According to ML-r2SCAN meta-GGA, trigonal BaSr<sub>2</sub>MgSi<sub>2</sub>O<sub>8</sub> (#164) (at 300 K) has a four phonon percent of heat carrying phonons scattering of 18.7. According to ML-r2SCAN meta-GGA, K2YTa5O15 (Cmmm) has a distance to the next conduction band of 0.08 eV. At the ML-r2SCAN meta-GGA level, hexagonal YNi<sub>3</sub>Ga<sub>2</sub> (#191) shows an interband ε2 (0.5 eV) of 57. At the ML-r2SCAN meta-GGA level, orthorhombic TiNb<sub>3</sub>Co<sub>24</sub>Mo<sub>4</sub> (#25) shows a width of hyperbolic range of 0.000 eV. According to ML-r2SCAN meta-GGA, tetragonal tantalum oxyphosphate (#85) has a highest polar longitudinal frequency of 1238 cm-1. At the ML-r2SCAN shifted to the HSE06 gap level, AuBiGeTe3 (Cmcm) shows an onset of direct absorption at 10 per μm of 1.10 eV. According to ML-r2SCAN+rVV10, rhombohedral Ba<sub>4</sub>Te<sub>3</sub>P<sub>12</sub>Se<sub>10</sub> (#146) has a Poisson ratio of 0.278. At the ML-r2SCAN meta-GGA level, YPtZn5 (P4/mmm) shows an elastic constant (C66) of 26.0 GPa. At the ML-r2SCAN meta-GGA level, orthorhombic YLaOSe<sub>2</sub> (#67) (at 300 K) shows a heat capacity weighted anharmonic linewidth percent of frequency of 1.99. At the ML-r2SCAN meta-GGA level, orthorhombic CaHfRh (#62) shows a width of hyperbolic range of 0.000 eV. According to ML-r2SCAN meta-GGA, monoclinic YAl<sub>4</sub>C<sub>3</sub>N (#12) has an elastic constant (C44) of 134.0 GPa. According to ML-r2SCAN shifted to the HSE06 gap, trigonal LaTiSbO<sub>6</sub> (#163) has a predicted onset above band gap of 0.214 eV.